Crystal; Space group; Method; Elastic constant (C13) [GPa]
Sc3Al4AgRu5Au12; P4/mmm; ML-DFT-r2SCAN; 131
C14H21NO2S; P1; ML-r2SCAN+rVV10; 8
TaGa4Ge4; C2; ML-DFT-r2SCAN; 45
CuSn3Te4; P4/mmm; ML-r2SCAN+rVV10; 26
PtMg2ScO6; R3; ML-DFT-r2SCAN; 117
YTiLa; P4/nmm; ML-DFT-r2SCAN; 27
Be12Zn8Cu2Pd3Pt33; I4/mmm; ML-DFT-r2SCAN; 174
Er2Pd2Pb; P4/mbm; ML-DFT-r2SCAN; 76
BaIr4Si4; I4/m; ML-DFT-r2SCAN; 122
La2CrFe3P4; P-4m2; ML-DFT-r2SCAN; 63
HfTiSbP; P6_3mc; ML-DFT-r2SCAN; 92
BaNb2O6; P-31m; ML-DFT-r2SCAN; 51
Y3Zn2In4; C2/m; ML-DFT-r2SCAN; 32
Sn2Cu2S3; C2/m; ML-DFT-r2SCAN; 26
Ca2YGaSnS6; P-1; ML-DFT-r2SCAN; 32
La2Pd3CuGe4; P-4m2; ML-DFT-r2SCAN; 97
Sb2As4Pd3S18; C2/m; ML-r2SCAN+rVV10; 14
BaCaBr2Ga2; P-3m1; ML-DFT-r2SCAN; 17
GdB; R-3m; ML-DFT-r2SCAN; 29
Zr2Si7Ge7O32; Pm; ML-DFT-r2SCAN; 38
Ce2U3O10; P4bm; ML-r2SCAN+U; 121
Sr3Co2WO9; C2/m; ML-r2SCAN+U; 102
Ag5Ga; C2; ML-DFT-r2SCAN; 76
Cu12Zn3Ga; P4/mmm; ML-DFT-r2SCAN; 134
FeGeCrN4; P4_122; ML-r2SCAN+U; 162
Sc5Mn4Al; P4/mmm; ML-DFT-r2SCAN; 47
Sc2Ni8Sn12Rh; R-3m; ML-DFT-r2SCAN; 74
Ag2TiAs2O6; C2/m; ML-DFT-r2SCAN; 29
Y2Ir3AlSi4; P-4m2; ML-DFT-r2SCAN; 140
HfBi3B8P4; I-42d; ML-r2SCAN+rVV10; 47
LiCo2TeO6; P1; ML-r2SCAN+U; 84
Sr2Pt(SeO3)2Cl2; P2_1/c; ML-DFT-r2SCAN; 28